Surrogate-model predictions

Crystal & Theory & Remark & Work of separation [J/m²] \\
\hline
C2/m Ni3Sn4(20-1) on I222 Ag2BaSnS4(010) & surrogate r2SCAN+rVV10 & this method failed a lab check: work of separation & 1.04 \\
α-SrTa$_2$O$_6$(100)/monoclinic LaTaO$_4$(100) interface & surrogate r2SCAN+rVV10 & - & 1.35 \\
AlB2-type ThNi$_2$(0001)/hexagonal BaAg$_5$(0001) interface & surrogate r2SCAN+rVV10 & - & 2.45 \\
tetragonal Cu$_2$CdSiTe$_4$(103)/tetragonal AgAlSe$_2$(103) interface & surrogate r2SCAN+rVV10 & - & 0.91 \\